ML estimates for real and hypothetical materials

ML-DFT (r2SCAN) run on HfRhIn (Pnma) finished: K0 = 138 GPa
ML-r2SCAN+rVV10 run on trigonal Ga2 Mg2 S5 (P-3m1) finished: electron band mass = 0.252 m_0
ML-DFT (r2SCAN) run on Ti3Cu on amorphous Al2O3 (remark: a learned potential made the glass; this method failed a lab check) finished: Φm,eff = 3.76 eV
ML-DFT (r2SCAN) run on crystalline NbZr on Al2O3 (remark: a learned potential made the glass; this method failed a lab check) finished: Φm,eff = 3.70 eV